The following values are all machine-learning estimates of the named functional's results, rather than calculations or measurements. Some random noise has been added.

The table lists the surrogate r2SCAN dopant segregation energy (positive if the dopant prefers the semiconductor interior to every interface site) for the Sn_Ge substitutional defect where Mo (bcc) meets Ge(111) (remark: an idealized interface) as -0.2 eV.
Going by surrogate r2SCAN, the relaxed work of adhesion for a film of Mg(0001) on V-ended A15-type V3Si(001) with 3.7 O atoms per square nanometre at the interface (remark: not checked against measurements) should be about 1.3 J/m².
We consider interstitial Al at the interface between amorphous Y2O3 and Si(001) (remark: an idealized interface; a learned potential made the glass), for which the surrogate r2SCAN interface segregation energy (referenced to the dopant inside the semiconductor, negative if the best interface site attracts it) is -4.10 eV.
The binding energy (cost of moving the two defects far apart, all species neutral) that surrogate HSE06 assigns to the 1NN complex of one Te atom in place of a host S atom with an adsorbed Ni atom in monolayer MoS2 is 0.15 eV.
Surrogate HSE06 binding energy (energy released when two neutral defects form a neutral pair) for the nearest-neighbour pair of an interstitial Fe atom and the Mg-on-Ge substitution in Ge: 1.65 eV.
The entry for the B_i defect placed at the Lu5Si3-on-Ge(001) interface (remark: an idealized interface) records the surrogate r2SCAN bulk-to-interface segregation energy as -3.11 eV.
The table lists the surrogate r2SCAN segregation energy for an interface between Ti and Si(110) containing the Mo interstitial (remark: an idealized interface) as -3.7 eV.
Within surrogate HSE06, the pair binding strength (energy by which the neutral pair lies below its separate neutral constituents) for the nearest-neighbour configuration of F occupying one Si site and the Pt-on-Si substitution in SiGe, ordered as zinc blende (the real alloy is random) comes to about 1.20 eV.
Using surrogate r2SCAN+rVV10, we find that the relaxed interfacial work of separation for Au(111) on HfN(110) (rock salt structure) with 9.7 B atoms per square nanometre where the two meet (remark: this method has passed no lab check, and failed one on pairs that react) is 2.50 J/m².
The relaxed adhesion energy (work per area to split the interface, minimized over which surface keeps the impurity) obtained with surrogate r2SCAN for a layer of Ag(111) on a substrate of SrO-ended cubic perovskite-type SrTiO3(001) with F at an areal density of 7.7 nm^-2 sandwiched between them (remark: not checked against measurements) is 1.02 J/m².
Method: surrogate r2SCAN; property: segregation energy (energy change on moving the dopant from inside the semiconductor to its most stable interface site); structure: the Mn_i defect at the interface that Si(110) forms with Sr (fcc) (remark: an idealized interface); value: -2.1 eV.
Method: surrogate r2SCAN; property: segregation energy (negative when the best interface site is more stable than a site inside the semiconductor); structure: the Sb-on-Si substitution located at the Si(110)/FeCo2Si (Heusler type) boundary (remark: an idealized interface); value: -1.0 eV.
As for an added Na atom on top of the layer as a nearest neighbour of Ag occupying one Te site in monolayer MoTe2, the pair binding energy (neutral charge states, negative if unbound) with surrogate HSE06 comes out at 0.8 eV.
The surrogate r2SCAN number for the relaxed adhesion energy (work per area to split the interface, minimized over which surface keeps the impurity) of the Ni(111)/MnP-type NiGe(210) interface with a sheet density of 1.2e15 Zr atoms per cm² (remark: not checked against measurements) is about 3.3 J/m2.
Density functional theory with surrogate r2SCAN puts the segregation energy for the NbS/Si(001) heterointerface hosting a single Zn interstitial (remark: an idealized interface) at about -1.87 eV.
For a system consisting of a defect pair in SrTiO3 with Se at a site normally held by O next to the V_O defect, the surrogate HSE06 neutral-pair binding energy (positive when the pair is more stable than its separate neutral parts) is 1.1 eV.
Result for the first-neighbour pair formed by an interstitial Co atom and Nb on the Ge sublattice in Ge (Fd-3m), surrogate HSE06 level, binding energy (neutral pair relative to its separate neutral parts, positive if bound): about 1.24 eV.
The segregation energy (energy change on moving the dopant from inside the semiconductor to its most stable interface site) for Mg occupying one Si site in the interfacial region of CaSi/SiGe(001) (remark: an idealized interface), according to surrogate r2SCAN, is about -0.9 eV.
